Estimates, from a fitted model

For each compound: ML-estimated static permittivity; ML-estimated volume per atom [Å³]
Ag6Sc11NO18, 14 13.21
In3Zn3Yb4Li3O15, 15 11.83
Co5Dy3GeO13, 15 10.84
NaF0.1I0.9, 7.2 31.9
Ag2CdZrS4, 13 22.1
NbLuBa2O6, 38 14.69
Ta4Ag2S11, 30 19.73
Gd2PrClO4, 16 16.75
NbTiCeO6, 38 12.79
NiFeTi4O10, 23 10.97
BaTi0.8Re0.2O3, 65 13.06
Ti2Eu3BrO8, 22 13.58
AlLaCa2SiO7, 14 12.15
Na2PbO2, 12 17.03
Cr2Li2Ba6N8O, 19 17.76
Ba2Mg0.97Zn0.03WO6, 18 13.30